ML estimates for real and hypothetical materials:

AuInTe2 (space group I-42m), at 300 K
functional: ML-r2SCAN+rVV10
isotopically pure lattice thermal conductivity: 1.61 W/mK

K2Li4Zn3Po6 (102) surface (space group P4/mmm, no. 123)
functional: ML-r2SCAN+rVV10
surface energy: 0.34 J m-2

ruthenium (space group P63/mmc, no. 194), dilute S impurity
functional: ML-r²SCAN
solution energy relative to the elemental solute: 1.65 eV

amorphous C52N48
functional: ML-r²SCAN
remark: a learned potential made the glass
dens.: 3.15 g cm⁻³